Within ML-r²SCAN, Li3SrCaPN4 (P21, #4) is found to have a static relative permittivity of 13.8.